At the ML-r2SCAN+rVV10 with HSE06 band edges level, orthorhombic Te2SO7(010) with a cubic CaO(100) overlayer shows a barrier height for holes going from CaO to Te2SO7 of 3.55 eV.

According to ML-r2SCAN+rVV10 with HSE06 band edges, Fm-3m Ba2MgWO6(100) on F-43m AlAs(100) has a barrier height for holes going from Ba2MgWO6 to AlAs of -2.82 eV.

At the ML-r2SCAN+rVV10 with HSE06 band edges level, P42/mnm MgF2(110) on P63/mmc MoSe2(0001) shows a barrier height for holes going from MgF2 to MoSe2 of -6.06 eV.

According to ML-r2SCAN+rVV10 with HSE06 band edges, P-4m2 Si3Ge(210) [diamond structure (310)] on Pnma SnSe(100) has a barrier height for holes going from Si3Ge to SnSe of 0.26 eV.

According to ML-r2SCAN+rVV10 with HSE06 band edges, tetragonal BaTiO3(100) with a monoclinic BaBiO3(001) overlayer has a barrier height for holes going from BaBiO3 to BaTiO3 of 1.68 eV.

According to ML-r2SCAN+rVV10 with HSE06 band edges, rhombohedral Bi2Te2Se(0001) with an orthorhombic perovskite BaTiO3(100) overlayer has a barrier height for holes going from BaTiO3 to Bi2Te2Se of -1.64 eV.

At the ML-r2SCAN+rVV10 with HSE06 band edges level, hexagonal MoTe2(0001) with a trigonal Se(10-10) overlayer shows a barrier height for holes going from Se to MoTe2 of -0.17 eV.

At the ML-r2SCAN+rVV10 with HSE06 band edges level, cubic BaZrO3(110) with a rhombohedral RbLuO2(0001) overlayer, fit 2 shows a barrier height for holes going from RbLuO2 to BaZrO3 of 3.74 eV.

At the ML-r2SCAN+rVV10 with HSE06 band edges level, cubic BaSnO3(110) with a trigonal MgI2(01-11) overlayer, fit 2 shows a barrier height for holes going from MgI2 to BaSnO3 of 1.70 eV.

According to ML-r2SCAN+rVV10 with HSE06 band edges, Pa-3 PtP2(100) on Cmcm AgCuS(010) has a barrier height for holes going from PtP2 to AgCuS of -0.34 eV.

According to ML-r2SCAN+rVV10 with HSE06 band edges, hexagonal AlN(10-10) with a cubic RbF(100) overlayer has a barrier height for holes going from RbF to AlN of -4.06 eV.

At the ML-r2SCAN+rVV10 with HSE06 band edges level, Fm-3m CaTe(100) on P21/c Ba2TiO4(10-1) shows a barrier height for holes going from CaTe to Ba2TiO4 of 2.87 eV.